Provenance: each value below was estimated by a machine-learned model emulating the named method, and none was calculated or measured. Some random noise has been added.

Modelling substitutional nickel paired with substitutional scandium in diamond (carbon) with ML-predicted HSE06, one finds that the association energy (neutral pair from neutral constituents, energy cost of separating the pair) is 2.34 eV.
Next is N on O's site next to Sb on La's site in rhombohedral LaAlO3 (R-3c), where ML-predicted HSE06 puts the complex binding energy (isolated defects minus complex) for neutral defects at about 3.8 eV.
For the association energy (neutral defects, positive = bound) for the (Al_{i} + Mo_{Ga}) complex in CuAu-I ordered GaInAs2 (P-4m2, no. 115, ordered alloy structure), the ML-predicted HSE06 value is 0.8 eV.
As for Y on Ga's site next to interstitial Cr in zinc-blende GaP (F-43m), the E_bind for neutral defects (positive if bound) with ML-predicted HSE06 comes out at about 0.61 eV.
